Machine-learning estimates, not calculations

crystal	space group	system	functional	result
c-Si	-	interstitial Co next to interstitial vanadium	estimated HSE06	binding energy (Co_{i}^{1+} + vanadium_{i}^{1+} ⇌ (Co_{i}–vanadium_{i})^{2+}, energy cost of separating the pair) 0.06 eV
rutile GeO2	P42/mnm	Cd_Ge substitution next to Sr substituting for Ge	ML-predicted HSE06	binding energy (positive if they attract) (Cd_Ge(-2) + Sr_Ge(-1) → Cd_Ge–Sr_Ge(-3)) -0.17 eV
zinc-blende SiC	-	N occupying one C site directly beside one Ti atom in place of a host C atom	ML-HSE06	E_B (neutral) 0.31 eV
baddeleyite (ZrO2)	-	Nb in place of one Zr atom paired with substitutional Sb on the Zr sublattice	ML-HSE06	stabilization energy of the pair in Nb_Zr(+1) + Sb_Zr(-1) → Nb_Zr–Sb_Zr(0) 0.31 eV
baddeleyite-type hafnium dioxide	-	vanadium interstitial adjacent to a S substitutional on O	ML-predicted HSE	association energy for S_O× + vanadiumᵢ••• -> (S_O–vanadiumᵢ)••• (energy released on pairing) 0.41 eV
θ-Al2O3	C2/m	one F atom in place of a host O atom immediately neighbouring Nb at a site normally held by Al	ML-predicted HSE06	stabilization energy of the pair in F_O(+1) + Nb_Al(+2) → F_O–Nb_Al(+3) -1.14 eV
2H-MoS2	P63/mmc	Ca on Mo's site next to Ta on Mo's site	estimated HSE06	binding energy of the neutral pair 0.46 eV
bixbyite In2O3	-	complex of the Hf_In substitutional defect and an empty In lattice site at nearest-neighbour separation	ML-estimated HSE06	binding energy (positive if they attract) (Fermi level at mid-gap) 0.49 eV
diamond-cubic Ge	Fd-3m	Mn interstitial paired with a single Sn atom replacing Ge at nearest-neighbour distance	surrogate HSE06	binding energy when E_F lies at the conduction band's bottom 0.07 eV
anatase TiO2	-	Hf on the Ti sublattice paired with Te on the O sublattice at nearest-neighbour distance	ML-predicted HSE06	binding energy (positive if they attract) (Fermi level at the conduction band's bottom) -0.12 eV
hexagonal GaN	-	Lu on Ga's site next to Se on N's site	ML-predicted HSE06	binding energy when E_F lies at mid-gap -0.19 eV
Si2N2O	Cmc21	single C atom replacing N immediately neighbouring the Cl interstitial	ML-estimated HSE06	binding energy (positive if they attract) (C_N(-1) + Cl_i(0) → C_N–Cl_i(-1)) 0.82 eV